# Estimates from a network trained on simulations

Calculations on BaAg2GeCoS3 [P1] with ML-HSE06 hybrid DFT yield an electronic permittivity of 7.7. With ML-r2SCAN meta-GGA, we obtain for Ga2Mo4O11 [P-1, triclinic] an electronic permittivity by r2SCAN of 7.5. With ML-r2SCAN meta-GGA, we obtain for K4Sr4(SbS3)3(BS3) [R3, rhombohedral] an electronic permittivity by r2SCAN of 4.3. Calculations on dipotassium ditungstate [P-1, triclinic] with ML-r²SCANh yield an electronic permittivity of 3.1. With ML-HSE06 hybrid DFT, we obtain for Ag2ScAlO4 [I-4] an electronic permittivity of 3.7. Calculations on NaGaS2 [P3m1] with ML-HSE06 hybrid DFT yield an electronic permittivity of 4.8. With ML-HSE06 hybrid DFT, we obtain for LiTiNbO5 [Cmc2_1, orthorhombic] an electronic permittivity of 4.2. With ML-HSE06 hybrid DFT, we obtain for Rb4Mg2S5 [P1, triclinic] an electronic permittivity of 3.2. Calculations on Sr2Ac2MgTi3O12 [P1, triclinic] with ML-r2SCAN meta-GGA yield an electronic permittivity of 5.2. Calculations on thallium chloroplatinate [Fm-3m, cubic] with ML-r²SCAN and r²SCAN+rVV10 yield an electronic permittivity of 4.4. Calculations on Tl2VF6 [I4/mmm, tetragonal] with ML-HSE06 hybrid DFT yield an electronic permittivity of 2.8. Calculations on strontium orthoplumbate [Pbam, orthorhombic] with ML-r2SCAN meta-GGA yield an electronic permittivity of 4.2. Calculations on MgFeAlTe4 [P63/m] with ML-HSE06 hybrid DFT yield an electronic permittivity of 7.6. Calculations on NiInO3 [P2_1/c, monoclinic] with ML-r²SCAN+U and HSE06 yield an electronic permittivity of 7.6. Calculations on CaCoSi2O6 [C2/c] with ML-HSE06 hybrid DFT yield an electronic permittivity of 3.0. With ML-r2SCAN meta-GGA, we obtain for Sc16Ge15NbO56 [R-3m, rhombohedral] an electronic permittivity by r2SCAN of 4.4.